# Predictions of a model fitted to DFT for materials that may not exist

We ran ML-r²SCAN+rVV10 on SiPS in Pnna, No. 52 and found that its elastic stiffness constant C44 is 10.0 GPa.
When Ho4TeSe3 in P63/mmc is calculated with ML-r²SCAN+rVV10, the elastic stiffness constant C44 is 61.6 GPa.